## Mg1 S2 Zn1 (R3m), Zn-on-S antisite defect (Zn<sub>S</sub>), at the allowed chemical potentials that minimize its formation energy
ML-r2SCAN+rVV10 with HSE06 band edges results
remark: further charges may be stable
formation energy at the VBM for charge state +1: 1.0 eV

## As3 Ga4 Sb1 (P-43m), vanadium substitutional on Ga, at the allowed chemical potentials that minimize its formation energy
ML-r2SCAN+rVV10 with HSE06 band edges results
remark: further charges may be stable
formation energy at the VBM for charge state +1: 1.8 eV

## zinc carbonate (P3<sub>1</sub>21), O self-interstitial (O<sub>i</sub>), at the allowed chemical potentials that minimize its formation energy
ML-r2SCAN with HSE06 band edges results
remark: further charges may be stable
formation energy at the VBM for charge state +1: 2.6 eV

## Al1 Sb3 Sr3 (Cmce), C substitutional on Sb (C<sub>Sb</sub>), at the allowed chemical potentials that minimize its formation energy
ML-r2SCAN+rVV10 with HSE06 band edges results
remark: further charges may be stable
formation energy at the VBM for charge state +1: 3.1 eV

## palladium thiophosphate (P-3m1), N substitutional on S (N<sub>S</sub>), at the allowed chemical potentials that minimize its formation energy
ML-r2SCAN+rVV10 with HSE06 band edges results
remark: further charges may be stable
formation energy at the VBM for charge state +1: 2.8 eV

## Na7NbO6 (R3), interstitial O, in the growth that favours it most
ML-r2SCAN with HSE06 band edges results
remark: further charges may be stable
formation energy at the VBM for charge state +1: 0.4 eV

## Na4 O5 U1 (I4/m), Cl substitutional on O (Cl<sub>O</sub>), at the allowed chemical potentials that minimize its formation energy
ML-r2SCAN with HSE06 band edges results
remark: further charges may be stable
formation energy at the VBM for charge state +1: -1.1 eV

## LiSbF6 (R-3), interstitial H, in the growth that favours it most
ML-r2SCAN with HSE06 band edges results
remark: further charges may be stable
formation energy at the VBM for charge state +1: -3.7 eV